Machine-learning estimates, not calculations

At the ML-predicted r²SCAN+rVV10 level, a film of hexagonal AuSn(0001) on orthorhombic CdP2(100) (remark: this method failed a lab check: work of separation) shows a work of separation per unit area of 1.21 J/m2. According to ML-predicted r²SCAN+rVV10, a film of monoclinic NbAs2(20-1) on rhombohedral SrNiF6(10-10) (remark: this method failed a lab check: work of separation) has a work of separation per unit area of 1.46 J/m2.